Machine-learning estimates (not simulated directly):

Calculations on Y3RuSe (space group P21/m) with ML-r2SCAN+rVV10 yield a minimum plasma frequency of 1.51 eV. With ML-r2SCAN, we obtain for Mg4Ag5 (space group Pmma) an optical dielectric constant (imaginary part, 633 nm) of 12.0. Calculations on Hf5Sn2C3 (space group R-3m, #166) with ML-r2SCAN yield a Fermi-level DOS including spin-orbit effects of 0.265 per eV per atom. With ML-r2SCAN, we obtain for ordered MgGa0.5Al0.5 (space group C2/m, #12) a bulk modulus of 57 GPa. With ML-r2SCAN with spin–orbit coupling, we obtain for Rb2KLaBr6 (space group Cm) a valence-band spin-splitting constant of 0.0932 eV Å. Calculations on TiO(SeO4) (space group P-1, #2) with ML-r2SCAN+U shifted to the HSE06 gap yield an ideal solar cell efficiency for a 0.5 μm thick absorber with direct absorption only of 0.0 %. Calculations on NaAlSn2Sb4 (space group I-4, #82) with ML-r2SCAN yield a Fröhlich polaron coupling constant for holes of 0.184. With ML-r2SCAN, we obtain for Dy2Ni3Sc5 (space group Ibam, #72) a reflectivity at 633 nm of 49.6 %.